Estimates, from a fitted model

# ML-estimated polycrystalline Young's modulus [GPa]; ML-estimated melting point [kelvin]; ML-estimated shear modulus [GPa]
monoclinic Rb₃Ta₁₁H₉N₃ (P2₁/c) = 121 1300 47.7
Gd2Dy2P2Se2O9 = 117 1700 47.2
HoGe₁.₁₆₉Si₀.₅₀₁ = 130 1500 52
HfNbTaRuVC₅ = 395 2600 162
Sr2Mn2C3 = 104 1500 41.1
Ti5MoC6 = 482 3100 200
CY₂Co₂Si₂ = 191 1700 74
cubic Ti₀.₇Zr₀.₃C₀.₁₄N₀.₇₇ (Fm3̄m) = 427 3000 177
Sn₂BO = 78 930 30.4
Cs₃SrHP₂O₈ = 44.5 1200 17.8
Ba₁₃Si₂ = 13.1 850 5.2
Ta₀.₂V₀.₈C = 472 3100 209
CrPRu₂C = 308 1700 123
CeMg₂₄Sn₉Ge₃C = 83 1200 36.3
Mg₀.₉₆Mn₀.₀₄ = 53 830 20.8
TiSiO4 = 241 1700 89
Cu₂GaB₂ = 183 1100 70
ZnCr₂N = 230 1500 93
Zr₀.₀₃Ti₀.₉₇Se₂ = 56 1400 23.1
Ta₀.₂₂₇₃Nb₀.₆₈₁₈B₂ = 535 3200 219
Ta₀.₉₂Nb₀.₀₈C = 514 3900 221
Ge₂Se = 51 880 20.9
La0.98Fe0.97Bi0.03O3 = 200 2000 76
Ti₀.₁V₀.₉C = 459 2700 200
AlH₄N₈SiV₆ = 257 1800 104
AlH₂ = 38.3 530 15.8
RbSn4 = 32.1 660 12.1
Ga0.4In0.6Sb = 64 820 25.6
HfTa₂O₇ = 241 2300 97
Er₀.₆₆₇Yb₀.₆₆₇Lu₀.₆₆₇Si₁.₉₈Ti₀.₀₂O₇ = 193 2200 69
Cr₀.₀₅₉Fe₀.₉₂₄Ni₂.₀₀₇Mn₀.₀₀₉ = 209 1600 81
YCo₆Sn₆ = 190 1400 75